- tetragonal Hg1 Sr1 Te2 (space group I4/mcm): ML-G0W0 with spin-orbit coupling predicted band gap 1.19 eV
- monoclinic Br2 Ge1 I5 Na1 Sr4 (space group C2/m): ML-HSE predicted band gap 1.36 eV